Surrogate-model predictions

## Fm-3m CaF2(111) covered by Pm-3n V3Sb(111)
ML-estimated r2SCAN+rVV10 results
remark: this method failed a lab check: work of separation
work of separation: 1.52 J/m²

## Pm-3m HoRh(111) on Fm-3m NiO(100)
ML-estimated r2SCAN+rVV10 results
remark: this method failed a lab check: work of separation
work of separation: 1.86 J/m²

## Pnnm OsP2(010) covered by Fm-3m Au(111)
ML-estimated r2SCAN+rVV10 results
remark: this method failed a lab check: work of separation
work of separation: 2.21 J/m²

## Fm-3m CaSe(100) covered by F-43m CdTe(100)
ML-estimated r2SCAN+rVV10 results
work of separation: 0.37 J/m²

## Imma Zn2SnO4(001) [spinel (100)] covered by Pnma Mg2SiO4(100)
ML-estimated r2SCAN+rVV10 results
work of separation: 1.88 J/m²

## Pm-3n Nb3Sn(110) covered by Pnnm Zr2Se(100)
ML-estimated r2SCAN+rVV10 results
work of separation: 2.69 J/m²

## P63/mmc Cr2AlC(0001) on P-3m1 Cs2PtC2(10-10)
ML-estimated r2SCAN+rVV10 results
remark: this method failed a lab check: work of separation
work of separation: 0.83 J/m²

## R-3m RbPrSe2(10-14) on Pnma PbCl2(100)
ML-estimated r2SCAN+rVV10 results
work of separation: 0.57 J/m²

## I4/mmm Pt2Si(100) on Fm-3m ThP(100)
ML-estimated r2SCAN+rVV10 results
work of separation: 2.19 J/m²

## Cmcm HfGe2(010) covered by P6_3/mmc Ti2AlN(0001)
ML-estimated r2SCAN+rVV10 results
work of separation: 4.63 J/m²

## I4_1/amd TiO2(101) covered by P-6m2 ZrTe(11-20)
ML-estimated r2SCAN+rVV10 results
remark: this method failed a lab check: work of separation
work of separation: 1.19 J/m²

## P-3m1 ZrSe2(0001) covered by Fm-3m HfN(100)
ML-estimated r2SCAN+rVV10 results
remark: this method failed a lab check: work of separation
work of separation: 1.57 J/m²